Estimates for ideal, clean interfaces

| crystal | method | remark | W_sep [J/m²] |
|---|---|---|---|
| tetragonal Ta5Ge3(101)/hexagonal Cr2AlC(0001) stack | ML-predicted r²SCAN+rVV10 | - | 4.95 |
| cubic Mo3Ge(111)/rhombohedral NaHoS2(0001) stack | ML-predicted r²SCAN+rVV10 | this method failed a lab check: work of separation | 1.44 |
| hexagonal TiSe(10-10)/CrB-type NiB(010) stack | ML-predicted r²SCAN+rVV10 | - | 1.49 |
| cubic Laves phase PrPt2(111)/L12 VIr3(111) stack | ML-predicted r²SCAN+rVV10 | - | 3.97 |
| cubic PmPo(100)/hexagonal BaAg5(10-10) stack | ML-predicted r²SCAN+rVV10 | - | 1.23 |
| MAX-phase Ti2GaN(0001)/cubic InAs(111)A stack | ML-predicted r²SCAN+rVV10 | this method failed a lab check: work of separation | 3.25 |
| Pm-3m YZn(110) on I4/mmm TiAl3(112) | ML-predicted r²SCAN+rVV10 | - | 2.64 |
| P-3m1 CaZn2P2(10-11) on Fm-3m BaO(100) | ML-predicted r²SCAN+rVV10 | - | 1.01 |
| bcc V(100)/rock-salt HoAs(100) stack | ML-predicted r²SCAN+rVV10 | - | 2.65 |
| monoclinic NbSb2(20-1)/orthorhombic ThSe2(101) stack | ML-predicted r²SCAN+rVV10 | this method failed a lab check: work of separation | 0.45 |
| Pm-3m LaPb3(111) on P-3m1 Zr5Te6(10-10) | ML-predicted r²SCAN+rVV10 | - | 0.98 |
| rhombohedral Ga3PO7(11-20)/fergusonite GdNbO4(110) stack | ML-predicted r²SCAN+rVV10 | - | 1.89 |
| hexagonal V2AlC(0001)/α-Ti3SiC2(0001) stack | ML-predicted r²SCAN+rVV10 | - | 4.97 |
| B-terminated aluminium diboride-structured HfB2(0001)/CuZn(110) interface | ML-predicted r²SCAN+rVV10 | this method has passed no lab check, and failed one on pairs that react | 3.44 |
| cubic YZn(111)/hcp Er(10-10) stack | ML-predicted r²SCAN+rVV10 | - | 2.45 |
| hexagonal Pt2Ge(10-10)/cubic Ir(100) stack | ML-predicted r²SCAN+rVV10 | - | 4.31 |
| cubic OsSi(100)/rock-salt MgO(100) stack | ML-predicted r²SCAN+rVV10 | - | 1.16 |
| hexagonal Cd(10-10)/orthorhombic Sc2Te3(001) stack | ML-predicted r²SCAN+rVV10 | this method failed a lab check: work of separation | 0.53 |
| orthorhombic Ag3Sn(100)/hexagonal Re(0001) stack | ML-predicted r²SCAN+rVV10 | - | 2.9 |
| cubic Li3Sb(110)/monoclinic SrNb2O6(010) stack | ML-predicted r²SCAN+rVV10 | - | 1.13 |
| cubic Co2MnGa(111)/tetragonal Ba2Nb5O9(001) stack | ML-predicted r²SCAN+rVV10 | - | 2.12 |
| Fm-3m ThGe(100) on I-42d CaGeN2(001) | ML-predicted r²SCAN+rVV10 | this method failed a lab check: work of separation | 1.93 |
| Pm-3m TmAu(110) on Pnma SrCO3(101) | ML-predicted r²SCAN+rVV10 | this method failed a lab check: work of separation | 1.07 |
| W-terminated CuAl2-structured W2B(001)/Os(0001) interface | ML-predicted r²SCAN+rVV10 | this method has passed no lab check, and failed one on pairs that react | 6.33 |
| AlB2-type ThNi2(10-10)/cubic CdS(110) stack | ML-predicted r²SCAN+rVV10 | this method failed a lab check: work of separation | 2.1 |
| hexagonal Ru(0001)/tetragonal Rb2CaH4(001) stack | ML-predicted r²SCAN+rVV10 | this method failed a lab check: work of separation | 0.91 |
| MnP-structured NiSi(210)/Ir(111) interface | ML-predicted r²SCAN+rVV10 | this method has passed no lab check, and failed one on pairs that react | 4.1 |
| bcc Mo(111)/Ruddlesden-Popper Ca3Ti2O7(100) stack | ML-predicted r²SCAN+rVV10 | this method failed a lab check: work of separation | 1.89 |
| B-type pentoxide-structured Ta2O5(100)/Zn(0001) interface | ML-predicted r²SCAN+rVV10 | this method failed a lab check: a work of adhesion's change between two substrates | 0.45 |
| L12 NbIr3(110)/ilmenite-type CaSnO3(01-12) stack | ML-predicted r²SCAN+rVV10 | this method failed a lab check: work of separation | 2.45 |
| δ-Ni2Si(100)/fcc Pt(100) stack | ML-predicted r²SCAN+rVV10 | - | 4.48 |
| tetragonal WSi2(001)/trigonal Ag2F(10-10) stack | ML-predicted r²SCAN+rVV10 | - | 2.36 |